Estimated by a model fitted to DFT

Nb₂C(100) on PdAs₂(100) | estimated r2SCAN+rVV10 | W_sep: 3 J/m²
LaRu₂(100) on La₂Sn₂O₇(100) | estimated r2SCAN+rVV10 (remark: this method failed a lab check: work of separation) | W_sep: 4 J/m²
R-3m Bi2Te2S(0001) on R-3m Ba3P2O8(0001) | estimated r2SCAN+rVV10 | W_sep: 0.2 J/m²
I-43d Y2C3(100) on Fm-3m HfC(100) | estimated r2SCAN+rVV10 | W_sep: 1.6 J/m²